Surrogate-model predictions for materials that may not exist (not first-principles results):

Calculations on Mn on Zn's site in Zn2MoO4(TeO3) in P21 with ML-r2SCAN with HSE06 band edges (remark: further charges may be stable) yield a (+/0) defect level above the top of the valence band of 2.17 eV.